Please note that all values here are machine-learned estimates of the indicated method's results, not actual calculations or measurements. Some random noise has been added.

The ML-HSE06 hybrid DFT pair binding energy (neutral pair from neutral constituents, isolated defects minus complex) for a Zr_i-Ca_Ge pair in zinc-blende SiGe (F-43m, #216, ordered alloy structure) is 2.5 eV.
With exchange and correlation described by ML-HSE06 hybrid DFT, the overall binding energy for a dopant-vacancy complex of composition Ga2TeV in diamond cubic Si (remark: all defects neutral) is about 5.65 eV.
What does ML-HSE06 hybrid DFT give for the interstitial binding energy (relative to the existing neutral cluster and a distant neutral interstitial, positive if bound) of one H atom in an interstitial position attached to a monovacancy with one N substituted in its first shell in diamond-cubic Ge? 2.74 eV.
The E_bind (positive if bound) for neutral pair from neutral constituents for Ti on Ge's site next to interstitial Ag in diamond-cubic Ge (Fd-3m), according to ML-HSE06 hybrid DFT, is about 1.3 eV.
The pair binding energy (> 0 is attractive) for neutral defects for a complex of a substitutional lithium impurity at the silicon site and nickel in an interstitial position in zinc-blende SiGe (#216, ordered alloy), according to ML-HSE06 hybrid DFT, is 2.1 eV.
The ML-HSE06 hybrid DFT value of the incremental binding energy (separate cluster and interstitial minus the combined complex, all neutral) for an interstitial Li atom added to the vacancy-dopant cluster Si3V in diamond-cubic Ge (Fd-3m) is 1.5 eV.
At the ML-HSE06 hybrid DFT level, the E<sub>b</sub> (neutral pair from neutral constituents, positive means attraction) for the iron–platinum complex (Fe<sub>i</sub>–Pt<sub>i</sub>) in diamond cubic Si is about 1.3 eV.
Q: What is the ML-HSE06 hybrid DFT binding energy of the complex (neutral pair from neutral constituents, isolated defects minus complex) for the Cr–Li complex (Cr$_{Si}$–Li$_{Ge}$) in zinc-blende SiGe (modeled as an ordered alloy)? A: 2.6 eV.
For a complex of one vacancy and two As and one N on adjoining lattice sites in silicon (remark: all defects neutral), ML-HSE06 hybrid DFT gives the total vacancy-dopant binding energy as 5.9 eV.
According to ML-HSE06 hybrid DFT, the binding energy (positive if they attract) (between neutral defects) for a complex of a substitutional Co impurity at the Ge site and Nb at an interstitial site in zinc-blende Si0.5Ge0.5 (an ordered alloy) equals 2.2 eV.
In the case of an extra Li atom between lattice sites added to a dopant-vacancy complex of composition Sn2V in diamond cubic elemental silicon, the interstitial trapping energy (energy before capture minus energy after, neutral charge states throughout) from ML-HSE06 hybrid DFT is 1.3 eV.
The table lists the ML-HSE06 hybrid DFT binding energy (positive if they attract) (between neutral defects) for a Cu–Co defect pair (Cu_{Ge}–Co_{Ge}) in diamond-cubic Ge (Fd-3m, #227) as -0.1 eV.
As for the Zr_Si–Zr_Si pair in zinc blende SiGe (F-43m, compositionally ordered alloy), the association energy (neutral defects, isolated defects minus complex) with ML-HSE06 hybrid DFT comes out at 0.36 eV.
Going by ML-HSE06 hybrid DFT, the incremental interstitial binding energy for the dopant-decorated vacancy Sn2V in diamond-cubic Ge (Fd3̄m) after capturing interstitial Pd (remark: all defects neutral) should be 2.3 eV.
The entry for the Co_i defect held at a vacant site bordered by one P in substitutional positions in diamond-cubic germanium records the ML-HSE06 hybrid DFT sequential binding energy (energy with which the preformed neutral cluster holds one further neutral interstitial) as 4.20 eV.
Entry for the Co interstitial trapped by the N3V complex in diamond-cubic Ge: ML-HSE06 hybrid DFT incremental binding energy (separate cluster and interstitial minus the combined complex, all neutral) = 1.9 eV.
Applied to a S interstitial neighboring a H-on-Ge substitution in zinc-blende Si0.5Ge0.5 (F-43m, an ordered alloy), ML-HSE06 hybrid DFT gives the pair binding energy for neutral defects (> 0 is attractive) as about 3.3 eV.
We consider the beryllium-cobalt pair (Be_Si–Co_i) in diamond cubic Si (Fd-3m), for which the ML-HSE06 hybrid DFT complex binding energy (neutral defects, energy released on pairing) is 1.9 eV.
